Predictions of a model fitted to DFT for materials that may not exist.

- Mn$_{4}$Sb$_{2}$O$_{9}$(01$\bar{1}$) surface (#2), from the bulk band edges: ML-hybrid DFT (HSE06) ionization potential (IP) 5.90 eV